Predictions of a model fitted to DFT for materials that may not exist

When V3Ir in contact with GaP(100) is calculated with ML-r2SCAN, the interfacial energy γ is 0.96 J/m².
When Ti2SnSb2AsO6 in No. 164 is calculated with ML-r2SCAN+U+rVV10, the E_form is -2.03 eV atom⁻¹.
We ran ML-r2SCAN+rVV10 with HSE06 band edges on the TaN(110)/ML BiOI contact (remark: this method failed a lab check) and found that its Ec − EF at the interface is -0.67 eV.
We ran ML-r2SCAN on AlAg2GaSn in P4/nmm and found that its rigidity modulus is 18.5 GPa.
When the (010) surface of Cu2SnS3 in Cc is calculated with ML-r2SCAN+rVV10, the γ_surf is 0.60 J/m².
We ran ML-r2SCAN on the (11-22) Zr3Ti2Si3 surface in No. 193 and found that its work function is 3.74 eV.
We ran ML-r2SCAN+U on a neutral oxygen monovacancy (V_O) in Fe2SnSb2PtO12 in No. 2 (oxygen chemical potential at its upper limit) and found that its formation enthalpy is 3.04 eV.
When the 6H SiC(0001)B/Sb2Te3(0001) [R-3m] interface is calculated with ML-r2SCAN+rVV10 with HSE06 band edges, the hole barrier from SiC into Sb2Te3 is -0.87 eV.
When YPtSb(100) [F-43m] covered by ZrS(001) [P4/nmm] is calculated with ML-r2SCAN+rVV10 (remark: this method failed a lab check), the ideal work of separation is 1.00 J/m².
We ran ML-r2SCAN on Ta9Nb24V3Pt8W8 in No. 160 and found that its plasma frequency is 2.98 eV.
When LiZrNiAl in No. 216 is calculated with ML-r2SCAN, the high-frequency dielectric constant ε∞ (r2SCAN) is 21.9.
When amorphous Ta57Hf43 oxide is calculated with ML-r2SCAN+rVV10 (remark: a learned potential made the glass), the formation energy E_f is -3.31 eV atom⁻¹.